compound; space group; system; functional; result
ZrTaN2(10-10) slab; No. 194; -; ML-DFT (r2SCAN); surface energy σ 1.9 J m⁻²
Cr2NiMoHO9; No. 2; calculated at 300 K; ML-r2SCAN+U; lattice thermal conductivity κl in the absence of isotopic disorder 8 W m-1 K-1